{"compound": "SnSiO4", "space_group": "I-4", "system": "(110) surface", "method": "ML-r²SCAN+rVV10", "IP [eV]": 8.37}
{"compound": "Au₄Cu₆Pd₂Sc", "space_group": "Immm", "method": "ML-DFT (r2SCAN)", "estimated bandgap [eV]": 0.00}
{"compound": "AuPt₇Ti₄Sc₄Ca₄(010) surface", "space_group": "Cm", "method": "an ML model of the study of adsorption in HSE06 (starting from r²SCAN's structures)", "DFT-HSE06 adsorption energy of atomic hydrogen [eV]": -0.94}
{"compound": "Cd(0001) on a scheelite-structured CaWO₄(001) substrate", "method": "ML-r²SCAN+rVV10 with HSE06 band edges", "n-type Schottky barrier [eV]": 0.90}
{"compound": "amorphous SiO2/HfO2 with an oxide layer of 75% Sr and 25% Dy", "method": "ML-DFT (r2SCAN)", "remark": "a learned potential made the glass; this method failed a lab check; the HfO2 is largely crystalline", "threshold voltage shift [V]": -1.004}
{"compound": "LaAl0.5Y0.5O3/Ba0.5Sr0.5TiO3 on SrTiO3(001)", "method": "an ML model of a dielectric-dependent hybrid+SOC", "remark": "this method failed a lab check", "CBM of the second layer relative to the first layer [eV]": -3.22}
{"compound": "AgSbO₃ (silver antimonate)", "space_group": "C2/m", "system": "(101) face", "method": "ML-DFT (r2SCAN)", "surface formation energy [J m⁻²]": 0.74}
{"compound": "orthorhombic lutetium tungstate(010) surface", "method": "ML-r²SCAN+rVV10", "IP [eV]": 8.53}
{"compound": "GaIn₄YN₆", "space_group": "Pmc2₁", "system": "N_Ga defect", "method": "ML-r²SCAN with HSE06 band edges", "remark": "further charges may be stable", "E(-/0) - E_VBM [eV]": 1.67}
{"compound": "Sr2CoRuSi2", "space_group": "P-4m2", "method": "ML-r²SCAN+rVV10", "estimated bandgap [eV]": 0.00}
{"compound": "amorphous Al59Ta34Te7 oxide", "method": "ML-r²SCAN with HSE06's shift", "remark": "a learned potential made the glass; this method failed a lab check", "estimated Tauc-plot optical bandgap [eV]": 4.75}
{"compound": "ZrAs/GaN(0001̄)", "method": "ML-DFT (r2SCAN)", "specific interfacial energy [J m⁻²]": 0.46}